Surrogate-model predictions

Pm-3m PrHg(111) on Fd-3m ScNi2(111) / ML-predicted r2SCAN+rVV10 / work of separation W<sub>sep</sub>: 2.71 J m-2
CoAl(110) (Pm-3m) deposited on K(110) (Im-3m) / ML-predicted r2SCAN+rVV10 / work of separation W<sub>sep</sub>: 1.06 J m-2
Ga(001) (Cmce) deposited on LuIr<sub>2</sub>(111) (Fd-3m) / ML-predicted r2SCAN+rVV10 / work of separation W<sub>sep</sub>: 3.5 J m-2
Ag(111) coating on TiAl-terminated antiperovskite-type Ti<sub>3</sub>AlN(001) / ML-predicted r2SCAN+rVV10 (remark: this method has passed no lab check, and failed one on pairs that react) / work of separation W<sub>sep</sub>: 2.36 J m-2
HfIr<sub>3</sub>(110) (Pm-3m) deposited on CuGaS<sub>2</sub>(101) (I-42d) / ML-predicted r2SCAN+rVV10 (remark: this method failed a lab check: work of separation) / work of separation W<sub>sep</sub>: 2.45 J m-2
Ru(0001) (P6<sub>3</sub>/mmc) deposited on LiF(100) (Fm-3m) / ML-predicted r2SCAN+rVV10 (remark: this method failed a lab check: work of separation) / work of separation W<sub>sep</sub>: 0.34 J m-2
Pmc21 AlGaN2(010) [wurtzite (10-10)] on F-43m CuCl(100) / ML-predicted r2SCAN+rVV10 / work of separation W<sub>sep</sub>: 0.92 J m-2
Zn(0001) (P6<sub>3</sub>/mmc) deposited on HfS<sub>2</sub>(0001) (P-3m1) / ML-predicted r2SCAN+rVV10 (remark: this method failed a lab check: work of separation) / work of separation W<sub>sep</sub>: 0.44 J m-2
MoO<sub>2</sub>(101) (P4<sub>2</sub>/mnm) deposited on ZrIr<sub>3</sub>(111) (Pm-3m) / ML-predicted r2SCAN+rVV10 / work of separation W<sub>sep</sub>: 3.16 J m-2
Pt(111) (Fm-3m) deposited on Rb<sub>2</sub>O(110) (Fm-3m) / ML-predicted r2SCAN+rVV10 (remark: this method failed a lab check: work of separation) / work of separation W<sub>sep</sub>: 1.28 J m-2
PrCd(110) (Pm-3m) deposited on Dy<sub>2</sub>O<sub>3</sub>(110) (Ia-3) / ML-predicted r2SCAN+rVV10 (remark: this method failed a lab check: work of separation) / work of separation W<sub>sep</sub>: 1.77 J m-2
ZrTe(10-10) (P-6m2) deposited on Ru(10-11) (P6<sub>3</sub>/mmc) / ML-predicted r2SCAN+rVV10 / work of separation W<sub>sep</sub>: 2.2 J m-2
Pb(111) (Fm-3m) deposited on LiRhO<sub>2</sub>(10-14) (R-3m) / ML-predicted r2SCAN+rVV10 (remark: this method failed a lab check: work of separation) / work of separation W<sub>sep</sub>: 1.44 J m-2
PtSb(10-10) (P6<sub>3</sub>/mmc) deposited on Pt<sub>2</sub>Te<sub>3</sub>(0001) (R-3m) / ML-predicted r2SCAN+rVV10 / work of separation W<sub>sep</sub>: 0.45 J m-2
Pt<sub>3</sub>Ge(211) (I4/mcm) deposited on Ti<sub>3</sub>Al(10-10) (P6<sub>3</sub>/mmc) / ML-predicted r2SCAN+rVV10 / work of separation W<sub>sep</sub>: 5.16 J m-2
Cmcm ZrSi(010) on Pmmm KAuO2(010) / ML-predicted r2SCAN+rVV10 (remark: this method failed a lab check: work of separation) / work of separation W<sub>sep</sub>: 0.29 J m-2